# A fitted model's guesses (not calculations)

With ML-DFT (r2SCAN), we obtain for orthorhombic LaPd₂Sn (space group Pmmn) a reflectance (450 nm) of 37.8 %.
Calculations on NaCa6O6(O2) (space group P4/nmm) with ML-r2SCAN+U yield a reflectance (450 nm) of 5.0 %.
Calculations on tetragonal Sr₂Pd₄AgIn₃ (space group P4̄m2) with ML-DFT (r2SCAN) yield a reflectance (450 nm) of 47.2 %.
With ML-DFT (r2SCAN), we obtain for Mn8ZnIn2SiBPt8 (space group P1) a reflectance (450 nm) of 51.1 %.
With ML-DFT (r2SCAN), we obtain for triclinic Au₄InAg (space group P1̄) a reflectance (450 nm) of 60.5 %.
With ML-DFT (r2SCAN), we obtain for Sr3Hg3Sn2 (space group Cmcm) a reflectance (450 nm) of 54.4 %.
With ML-r2SCAN+rVV10, we obtain for orthorhombic AlZn₃NiBSb₃ (space group Cmmm) a reflectance (450 nm) of 56.7 %.
With ML-DFT (r2SCAN), we obtain for orthorhombic Y₂RhGe₄ (space group Amm2) a reflectance (450 nm) of 47.5 %.
Calculations on Y3Pd2Ga (space group P4/mmm) with ML-DFT (r2SCAN) yield a reflectance (450 nm) of 40.5 %.
With ML-DFT (r2SCAN), we obtain for hexagonal BaCeRh₂Au₂ (space group P6/mmm) a reflectance (450 nm) of 50.9 %.
With ML-DFT (r2SCAN), we obtain for tetragonal Mg₄OPd₂Au (space group P4̄m2) a reflectance (450 nm) of 52.2 %.
Calculations on monoclinic Ca₂Ni₆Si (space group C2/m) with ML-DFT (r2SCAN) yield a reflectance (450 nm) of 51.8 %.